| Formula | Symmetry | Theory | Young's modulus of elasticity [GPa] |
|---|---|---|---|
| Sc12GaAl3 | P4/mmm | ML-DFT-r2SCAN | 109 |